Estimated by a model fitted to DFT

formula	method	work of separation W_sep [J/m²]
Fe2B(001) (I4/mcm)/FeRh(111) (Pm-3m)	ML-estimated r2SCAN+rVV10	4.61
Sr3SnO(110) (Pm-3m)/DyH2(110) (Fm-3m)	ML-estimated r2SCAN+rVV10	0.86
BaMg2Sb2(0001) (P-3m1)/Sc2S3(001) (Fddd)	ML-estimated r2SCAN+rVV10	0.72
Pm-3m YAg(110) on I4/mcm Ni2B(110)	ML-estimated r2SCAN+rVV10	3.81